Rough figures, taken from calculations and perturbed at random.

The approximate HSE06 + SOC prediction for the conduction-band offset (Al0.625Ga0.375Sb minus GaSb) of the GaSb/AlGaSb (Al content 62.5%) interface, pseudomorphic on Al0.875Ga0.125Sb(110) is about 0.37 eV.
Using approximate DFT-r2SCAN, we find that the (0/−) CTL above the VBM for B at the C position in zinc-blende SiC is 0.33 eV.
The approximate DFT-r2SCAN number for the lowest energy found relative to the nearest-neighbour configuration for defects 4.94 Å apart in charge state -3 of the F-vacancy pair (F_O–V_Hf) in polar orthorhombic HfO2 (Pca21) (remark: F_O–v_Hf can rearrange into a lower defect) is 1.0 eV.
In approximate DFT-r2SCAN, the Eb (positive means attraction) for P_Se× + Ta_W′ → (P_Se–Ta_W)′ associated with the P-Ta pair (P_Se–Ta_W) in 2H-WSe2 (P63/mmc) is about -0.21 eV.
Approximate r2SCAN+rVV10 with HSE06 band edges predicts the valence-band offset (GaP minus La2Hf2O7) for F-43m GaP(110) on Fd-3m La2Hf2O7(110) to be 2.97 eV.
